Approximate values from a learned model for known or invented materials:

With ML-r2SCAN meta-GGA, we obtain for NaAg₂AlF₆ in No. 166 a mh* (ab plane) of 11.2 m0.
With ML-r²SCAN+rVV10, we obtain for Na₈OI₃F₃ in No. 166 a mh* (ab plane) of 3.8 m0.
Calculations on Sn2TeCl2 in R-3m with ML-r²SCAN+rVV10 yield a mh* (ab plane) of 0.47 m0.
Calculations on PrCu₂ScO₂Se₂ in No. 194 with ML-r2SCAN meta-GGA yield a mh* (ab plane) of 0.52 m0.
Calculations on AgBiGeF₆ in No. 102 with ML-r2SCAN meta-GGA yield a mh* (ab plane) of 4.3 m0.
Calculations on Ce₂Sn₂S₅ in No. 164 with ML-r²SCAN+rVV10 yield a mh* (ab plane) of 9.4 m0.
With ML-r2SCAN meta-GGA, we obtain for BeZnSn₂As₄ in No. 82 a mh* (ab plane) of 0.296 m0.
With ML-r²SCAN+rVV10, we obtain for CdMnIn₄S₈ in No. 81 a mh* (ab plane) of 3.07 m0.
With ML-r2SCAN meta-GGA, we obtain for Sn3MgTa2O9 in P-3m1 a mh* (ab plane) of 0.91 m0.
With ML-r²SCAN+rVV10, we obtain for Cs2PtTe8Se8 in P-4b2 a mh* (ab plane) of 0.91 m0.
Calculations on TlCuCeBr₆ in No. 163 with ML-r²SCAN+rVV10 yield a mh* (ab plane) of 6.7 m0.
With ML-r2SCAN meta-GGA, we obtain for CaZnTi₂O₆ in No. 164 a mh* (ab plane) of 1.76 m0.